Estimates for ideal, clean interfaces

crystal & theory & remark & work of separation [J/m²] \\
\hline
Mo$_{5}$Si$_{3}$(110) on YbPd(111) & estimated r2SCAN+rVV10 & - & 3.4 \\
InS(100) on BaO(100) & estimated r2SCAN+rVV10 & - & 0.7 \\
Hf(0001)–MoSi$_{2}$(001) interface & estimated r2SCAN+rVV10 & this method has passed no lab check, and failed one on pairs that react & 4.3 \\
TiAl(110) on RbH(110) & estimated r2SCAN+rVV10 & this method failed a lab check: work of separation & 0.9 \\
Y$_{3}$Ge$_{4}$(001) on Zr$_{5}$Si$_{3}$(10-10) & estimated r2SCAN+rVV10 & - & 2.5 \\
Fm-3m Au(100) on Fm-3m NaI(110) & estimated r2SCAN+rVV10 & this method failed a lab check: work of separation & 0.6 \\
Pm-3n Mo3Si(110) on Fm-3m Ca(111) & estimated r2SCAN+rVV10 & - & 2.5 \\
ZnSnAs$_{2}$(100) on LaOCl(001) & estimated r2SCAN+rVV10 & - & 0.4 \\
Fm-3m Pd(111) on Ia-3 In2O3(100) & estimated r2SCAN+rVV10 & this method failed a lab check: work of separation & 1.8 \\
I41/amd Mo2N(101) on Pm-3m LaMg(100) & estimated r2SCAN+rVV10 & - & 3.3 \\
Ag$_{2}$BaS$_{2}$(0001) on hexagonal CdS(0001)A & estimated r2SCAN+rVV10 & - & 0.8 \\
CoGa(110) on Si(110) & estimated r2SCAN+rVV10 & this method failed a lab check: work of separation & 2.7 \\